# Machine-learning estimates for possibly hypothetical materials (not simulated directly)

orthorhombic barium magnesium fluoride (Cmc2_1, No. 36), (010) slab
functional: ML-r2SCAN
ionization potential (IP): 8.60 eV

Ni2B (101) (I4/mcm) deposited on Sr4As2O (001) (I4/mmm)
functional: ML-r²SCAN+rVV10 with HSE06 band edges
remark: this method failed a lab check
Ec − EF at the interface: 0.64 eV

tetragonal In2TlKTeSe3 (P4/mbm, No. 127)
functional: ML-r2SCAN
remark: without LO-TO splitting
highest-frequency Γ mode without LO–TO splitting: 230 cm⁻¹

junction between ZnxCd1−xS (x = 0.3125) and Si1−xGex (x = 0.5), strained to Si (110)
functional: ML-HSE06 with spin–orbit coupling
remark: this method failed a lab check
CBO (Si0.5Ge0.5 − Zn0.3125Cd0.6875S): 0.30 eV

Ir2Pt6BeSi3 (Cmmm), (100) surface
functional: ML-r2SCAN
work function φ: 5.14 eV

Sr7Ta2Ti2Cr2O20 (P-1)
functional: ML-r²SCAN+U
estimated energy gap: 0.39 eV

amorphous Ni54Hf46 oxynitride with 42% N
functional: ML-r²SCAN+rVV10
remark: a learned potential made the glass
mass density: 8.48 g/cm³

amorphous aluminum-boron-oxygen (52 at.% Al, 37 at.% B and 11 at.% O, ρ = 2.314 g/cm³)
functional: ML-r²SCAN+rVV10
remark: a learned potential made the glass
modulus of elasticity: 159 GPa

amorphous tin-silicon-tellurium-sulfur (8 at.% Sn, 13 at.% Si, 58 at.% Te and 21 at.% S)
functional: ML-r2SCAN
remark: a learned potential made the glass
εs: 22.4

tetragonal In2Ir2Ac (P4/nmm, No. 129), (101) slab
functional: ML-r2SCAN
work function φ: 3.21 eV

Ca9(HSe)(OH)17 (P63)
functional: ML-HSE06
estimated energy gap: 5.30 eV

junction between ZnTe and Al0.25Ga0.75P0.1875Sb0.8125, strained to ZnTe (110)
functional: ML-HSE06 with spin–orbit coupling
remark: this method failed a lab check
CBO (Al0.25Ga0.75P0.1875Sb0.8125 − ZnTe): -0.61 eV